Estimates, from a fitted model

# ML-estimated volume modulus [GPa]; ML-estimated Young's modulus [GPa]; ML-estimated shear modulus [GPa]; ML-estimated average volume per atom [Å³/atom]
Cr2Sb is 90 114 44.5 16.31
Ga<sub>1.41</sub>Fe<sub>0.59</sub>O<sub>3</sub> is 210 233 85 10.24
PrAs<sub>3</sub> is 65 88 34.9 22.9
ScRu2.25Si1.75 is 200 257 100 14.47
Rb<sub>24</sub>Si<sub>136</sub> is 80 125 50 20.6
Al<sub>4</sub>Lu<sub>2</sub>O<sub>9</sub> is 190 281 112 10.45
Ce2C2W is 130 158 62 17.19
CrCoPd is 170 209 78 12.99